README: all listed values are machine-learned estimates of what the stated method would give and should not be cited as calculations or measurements. Some random noise has been added.

The ML-HSE06 functional places the neutral complex binding energy for the nearest-neighbour configuration of Sc occupying one La site and a single Sb atom replacing O in hexagonal La2O3 at 0.5 eV.
In the ML-HSE06 description of a complex of the Zr monovacancy and Be at a site normally held by Zr at nearest-neighbour separation in HfZrO4 (remark: all defects neutral), the binding energy is 0.5 eV.
Applied to MoS2 (P63/mmc) with one Be atom in place of a host Mo atom sitting right next to interstitial Cr, ML-HSE06 gives the neutral complex binding energy as 4.2 eV.
The ML-HSE06 result for the pair binding energy of Se on the O sublattice next to one Mn atom in place of a host Si atom in orthorhombic Si2N2O (remark: all defects neutral) is 1.5 eV.
With the ML-HSE06 functional, the binding energy (cost of moving the two defects far apart, all species neutral) for the first-neighbour pair formed by F at an interstitial site and N at a site normally held by O in anatase TiO2 works out to 0.4 eV.
The ML-HSE06 prediction for the pairing energy (isolated neutral defects minus neutral pair, positive if bound) of the Zn_Ti substitutional defect and the C-on-O substitution in adjacent positions in the anatase TiO2 lattice is 2.1 eV.
With the ML-HSE06 functional, the neutral-state binding energy for a complex of the Cr-on-Cd substitution and Li at a site normally held by Cd at nearest-neighbour separation in zinc-blende CdTe works out to about 1.58 eV.
For reference, the ML-HSE06 binding energy for one S atom in place of a host N atom and the C_N substitutional defect in adjacent positions in the Si3N4 (P63/m) lattice (remark: all defects neutral) is about 4.32 eV.
ML-HSE06 puts the defect binding energy (pair and separate parts all uncharged, positive means bound) for the 1NN complex of F substituting for O with an extra Hf atom between lattice sites in litharge-type SnO at 0.22 eV.
This section concerns the nearest-neighbour configuration of Te occupying one O site and an interstitial Nb atom in rutile SnO2, whose neutral-pair binding energy in ML-HSE06 is 0.3 eV.
Note that the ML-HSE06 pair binding energy (neutral charge states, negative if unbound) for the H_O substitutional defect directly beside a single vanadium atom replacing Ti in anatase TiO2 is 1.51 eV.
The predicted complex binding energy (sum of the two neutral formation energies minus that of the neutral pair) for monoclinic ZrO2 with an interstitial Zr atom sitting right next to the Ru_i defect, using ML-HSE06, is -0.30 eV.
Density functional theory with ML-HSE06 puts the defect-defect binding energy for substitutional Ag on the Mo site adjacent to C at a site normally held by Se in monolayer MoSe2 (remark: all defects neutral) at 1.2 eV.
The ML-HSE06 result for the neutral-pair binding energy (positive when the pair is more stable than its separate neutral parts) of a vacancy on the N sublattice adjacent to Cl at an interstitial site in orthorhombic Si2N2O is 4.7 eV.
Applied to the centre in zinc-blende BAs resulting from the capture of the Li_i defect by the V_As defect, ML-HSE06 gives the pair stabilization energy (energy saved by combining two neutral defects into a neutral complex) as about 1.8 eV.
For the defect binding energy (pair and separate parts all uncharged, positive means bound) of an extra N atom between lattice sites as a nearest neighbour of a single Al atom replacing Si in SiO2, ML-HSE06 yields 2.18 eV.
Our ML-HSE06 estimate of the defect-defect binding energy for the Au_i defect directly beside a single Cr atom replacing Ga in wurtzite GaN (remark: all defects neutral) is 0.7 eV.
